Surrogate-model predictions

crystal	space group	system	functional	remark	result
monoclinic HfO$_{2}$	P2$_{1}$/c	defect pair of a Nb atom occupying a Hf lattice site and a Zr atom occupying a Hf lattice site	ML-HSE06	shallow levels aren't counted	transition level ε(+/0) measured from the VBM 3.75 eV
4H-SiC	P63mc	Ga on Si's site next to Mg on C's site	ML-predicted HSE06	shallow levels aren't counted	acceptor ionization energy (0/-) 1.63 eV